* NaRb$_2$AsSe$_4$ (No. 121), (110)-oriented surface: an ML model of the study of adsorption in HSE06 (starting from r2SCAN+rVV10's structures) hybrid-DFT (HSE06) adsorption energy for *H 0.59 eV
* Hf3SnO8 (P2), interstitial As: an ML model of the study of a defect (r2SCAN, against HSE06's band edges, with one trapped carrier's self-interaction removed) (remark: further charges may be stable) defect formation energy for a midgap Fermi level, minimized over the allowed atomic chemical potentials 3.56 eV
* Bi$_2$ZnSc (No. 123): ML-r2SCAN+rVV10 bulk modulus K 64 GPa
* Mo2SeO3 (P3m1), (11-20) surface: an ML model of the study of adsorption in HSE06+D4 (starting from r2SCAN's structures) energy of adsorption of hydrogen from D4-corrected HSE06 -1.05 eV
* Pb(111) in contact with MgWO$_4$($\bar{1}$11): ML-r2SCAN+rVV10 (remark: this method failed a lab check) work of separation 0.34 J/m^2
* BaK$_4$Br$_6$ (No. 63), (130)-oriented surface: ML-r2SCAN+rVV10 VBM depth below vacuum 5.99 eV
* SmCsS$_2$ (No. 166): ML-r2SCAN+rVV10 (remark: without LO-TO splitting) top zone-centre optical mode 268 cm-1
* Y$_{12}$O$_{15}$N$_2$ (No. 155): ML-r2SCAN, quasi-harmonic to first order mean linear thermal expansion coefficient at 300 K from r2SCAN 7.1 10⁻⁶/K
* MnSiSnTe$_5$ (No. 82): ML-r2SCAN+rVV10 G 10.6 GPa
* Ag$_5$Zn$_5$La$_2$Ca$_3$ (No. 189): ML-r2SCAN predicted E$_{gap}$ 0.00 eV
* amorphous Ge60S29Te11: ML-r2SCAN with HSE06's shift (remark: a learned potential made the glass; this method failed a lab check) predicted Tauc-plot optical bandgap 0.47 eV
* La$_{0.5}$Y$_{0.5}$ScO$_3$/Sr$_{0.5}$Pb$_{0.5}$Hf$_{0.75}$Ti$_{0.25}$O$_3$ heterojunction, strained to SrGeO$_3$ (001): an ML model of a dielectric-dependent hybrid + SOC (remark: this method failed a lab check) CBO (second layer relative to the first layer) -1.98 eV
* Zn$_2$CaCl$_6$ (No. 62): ML-r2SCAN predicted E$_{gap}$ 4.97 eV
* C$_{16}$H$_{11}$CdIV$_2$O (No. 2): ML-r2SCAN+rVV10 hole effective mass m$_h$* 10.8 m0
* NbGaF$_6$ (No. 148): ML-r2SCAN+U and HSE06 ε$_{inf}$ 2.45
* Cu$_4$NiHf (No. 216): ML-r2SCAN bulk modulus K 174 GPa
* InPd$_2$F$_7$ (No. 65): ML-HSE06 predicted E$_{gap}$ 3.17 eV
* crystalline TaYN2 on amorphous HfSiO4: ML-r2SCAN (remark: a learned potential made the glass) work per unit area to separate the interface without relaxation 1.47 J/m^2
* Ni6PdPt5 (Immm), (001) surface: ML-r2SCAN workfunction 4.83 eV
* ZnRh$_2$Ni (No. 119): ML-r2SCAN plasma energy ħω_p 3.74 eV
* In4S3 (Amm2): ML-r2SCAN and r2SCAN+rVV10 static dielectric constant 30.4
* Zn$_2$Pd$_3$Sr (No. 12): ML-r2SCANh predicted E$_{gap}$ 0.00 eV
* trigonal SnS$_2$(0001)/cubic C(100): ML-r2SCAN+rVV10 (remark: this method failed a lab check) work of separation 1.04 J/m^2
* LiSr3TlAs2S2 (P2/m): ML-r2SCAN predicted E$_{gap}$ 0.53 eV
* monolayer phosphorene on TiN(110): ML-r2SCAN+rVV10 with HSE06 band edges (remark: this method failed a lab check) n-type Schottky barrier 0.42 eV
* LiIrCl4 (P2/m): ML-r2SCAN+rVV10 ΔH$_f$ -1.18 eV/atom
* AlNiHf (No. 189): ML-r2SCAN predicted E$_{gap}$ 0.00 eV
* Ca (calcium metal) (No. 166), (10$\bar{1}$0)-oriented surface: ML-r2SCAN+rVV10 workfunction 2.94 eV
* Ca3MnN3 (P63/m): ML-PBEsol bulk resistivity at room temperature 125 μΩ-cm
* Zr$_4$PtMg$_5$ (No. 123): ML-r2SCAN bulk modulus K 72 GPa
* Zn$_{0.125}$Mg$_{0.875}$S$_{0.75}$Te$_{0.25}$/In$_{0.1875}$Al$_{0.8125}$As heterojunction, strained to InP (001): ML-HSE06 + SOC (remark: this method failed a lab check) CBO (second layer relative to the first layer) -0.15 eV
* Ga$_2$Zr$_2$Si (No. 83), (100)-oriented surface: ML-r2SCAN workfunction 4.17 eV